Neural-network predictions for materials that may not exist (not first-principles results)

When orthorhombic BaLu$_{2}$O$_{4}$ (Pnma) is calculated with ML-r²SCAN+rVV10, the hole DOS mass m$_{dh}$ is 4.2 mₑ.
We ran ML-DFT (r2SCAN) on rhombohedral Ca$_{2}$Y$_{2}$Sn$_{3}$ (R$\bar{3}$m) and found that its wavelength of the dip in reflectivity is 499 nm.
We ran ML-DFT (r2SCAN) on NaAgBrClO4 (Fdd2) and found that its hole polaron coupling constant (Froehlich alpha) is 8.8.
When orthorhombic MnNb$_{17}$O$_{18}$ (Pmmm) is calculated with ML-DFT (r2SCAN), the dip reflectance is 41.7 %.
We ran ML-r²SCAN+rVV10 on BeAl2Se4 (Fd-3m) and found that its energy offset of the second conduction band from the first is 0.08 eV.
When MgCd3Ga2 (P63/mmc) is calculated with ML-DFT (r2SCAN), the net magnetic moment μ is 0.000 Bohr magnetons per atom.
We ran ML-DFT (r2SCAN) on tetragonal Ti$_{2}$CuAl (P4/mmm) and found that its interband contribution to ε$_{2}$ at 5 eV is 8.25.
We ran ML-r²SCAN shifted to the HSE06 gap on orthorhombic ordered Ba$_{0.5}$Sr$_{0.5}$ZrO$_{3}$ (Amm2) and found that its predicted offset of the absorption onset above the band gap is 0.402 eV.